{"formula": "MgY2O4", "sg": "#91", "xc": "ML-r2SCAN shifted to the HSE06 gap", "refractive index n (λ → ∞)": 1.8}
{"formula": "C11H8AuTa3O", "sg": "P-1", "xc": "ML-r2SCAN+rVV10 shifted to the HSE06 gap", "refractive index n (λ → ∞)": 2.3}
{"formula": "CaAl2GeH8Br4", "sg": "#2", "xc": "ML-r2SCAN+rVV10 shifted to the HSE06 gap", "refractive index n (λ → ∞)": 1.8}
{"formula": "Si3S2Cl3O", "sg": "#11", "xc": "ML-r2SCAN+rVV10 shifted to the HSE06 gap", "refractive index n (λ → ∞)": 1.9}
{"formula": "Cs2RbFeF6", "sg": "Fm-3m", "xc": "ML-r2SCAN+U shifted to the HSE06 gap", "refractive index n (λ → ∞)": 1.51}
{"formula": "BaCu(PO4)F", "sg": "#19", "xc": "ML-r2SCAN shifted to the HSE06 gap", "refractive index n (λ → ∞)": 1.7}
{"formula": "RbPbS3", "sg": "Imm2", "xc": "ML-r2SCAN+rVV10 shifted to the HSE06 gap", "refractive index n (λ → ∞)": 2.5}
{"formula": "CaCF3", "sg": "#15", "xc": "ML-r2SCAN shifted to the HSE06 gap + spin-orbit coupling", "refractive index n (λ → ∞)": 1.48}